Machine-learning estimates, not calculations

Formula  Space group  System  Method  Result
orthorhombic HfO2  Pca21, #29  La_Hf–Se_O  ML-predicted DFT-HSE06  binding energy E_b for La_Hf• + Se_O•••• -> (La_Hf–Se_O)••••• (energy cost of separating the pair) 1.78 eV
alpha-quartz SiO2  P3221, #154  H_i–N_i  ML-estimated DFT-HSE06  binding energy E_b for H_i• + N_i′ -> (H_i–N_i)× (energy cost of separating the pair) 3.59 eV